Rough figures, taken from calculations and perturbed at random.

As for migration of the In_Al–V_Al pair in wurtzite aluminum nitride (3- charge state), the highest saddle-point energy for solute jumps with approximate r2SCAN meta-GGA comes out at about 0.98 eV.
In this work, the (+1/0) charge transition level above the VBM for the titanium-vacancy pair (Ti_Si–V_N) in β-silicon nitride at the approximate HSE06 hybrid DFT level is 2.0 eV.
When the magnesium-magnesium pair (Mg_Al–Mg_Al) in wurtzite aluminum nitride is treated with approximate HSE06 hybrid DFT, the E_bind (Mg_Al^0 + Mg_Al^0 → (Mg_Al–Mg_Al)^0, positive = bound) is 0.05 eV.
Property: ΔE_seg (bulk Ge → interface); system: substitutional N on Ge or Si sites at the Si0.5Ge0.5/Ge(001) interface (1.55·10¹⁴ at./cm²) (remark: another sort of site lies lower; the alloy is an ordered stand-in); approximate r2SCAN meta-GGA value: -0.45 eV.
Approximate HSE06 hybrid DFT (+2/+1) charge transition level below the CBM for Ag on Zn's site next to Si on Zn's site in wurtzite ZnO (P63mc): about 2.36 eV.
For a system consisting of Ge on Al's site next to Mg on Al's site in wurtzite AlN (P63mc), the approximate PBE0 E_bind (Ge_Al^+1 + Mg_Al^-1 → (Ge_Al–Mg_Al)^0, positive = bound) is 0.3 eV.
As for the junction between In0.0625Al0.9375N and In0.25Al0.5625Ga0.1875N, (0001) orientation, at the in-plane lattice constant of GaN (remark: this method failed a lab check: barrier for holes), the band offset VBM(first layer) − VBM(second layer) with approximate HSE06 + spin-orbit coupling comes out at about -0.4 eV.
Applied to the P dopant occupying Si site 4 in plane 1 of an amorphous Ni0.50Si0.50 contact to Si (3 Ni and 3 Si nearest neighbors, sample 2), approximate r²SCAN (VASP, relaxed) gives the change in electron Schottky barrier height as -0.20 eV.
Applied to Al substituting for Ga or In at the In0.5Ga0.5As/InP(001) interface (1.43·10¹⁴ at./cm²), approximate HSE06 hybrid DFT gives the segregation energy from bulk InP as about -0.1 eV.
Approximate HSE06 hybrid DFT puts the (+1/−2) charge transition level below the CBM for an oxygen–silicon divacancy (V_O–V_Si) in hafnium silicate (HfSiO4) (No. 141) (remark: the host may rearrange around v_O–v_Si(+1); v_O–v_Si can rearrange into a lower defect) at about 4.85 eV.
The short answer is that the approximate r2SCAN meta-GGA relative energy of the most stable configuration found at 4.61 Å separation (q = -2, closest pair set to zero) for the zinc-zinc pair (Zn_Ga–Zn_Ga) in IGZO (InGaZnO4) (No. 10, ordered mixed crystal) is about 0.02 eV.
If you need the segregation energy from bulk Si0.5Ge0.5 for substitutional Al on Ge or Si sites at the Si0.5Ge0.5/Si(111) interface (0.65·10¹⁴ at./cm²) (remark: the alloy is an ordered stand-in), approximate r2SCAN meta-GGA gives 0.1 eV.
When MoSe2(0001) on top of SrBi2Ta2O9(110) is treated with approximate r²SCAN+rVV10 with HSE06 band edges, the band offset CBM(film) − CBM(substrate) is about -0.13 eV.
System: the fluorine-zinc pair (F_O–Zn_Al) in α-aluminum oxide (No. 167); functional: approximate r2SCAN meta-GGA; relative energy of the most stable configuration found at 3.86 Å separation (q = 0, closest pair set to zero): 0.3 eV.
What does approximate HSE06 hybrid DFT give for the E_bind (Fermi level at the host's own trapped hole's level, positive = bound) of Al on Hf's site next to F on O's site in HfO2 (Pca21) (remark: the host may rearrange around Al_Hf–F_O(+2); the host may rearrange around Al_Hf(+1))? 0.5 eV.
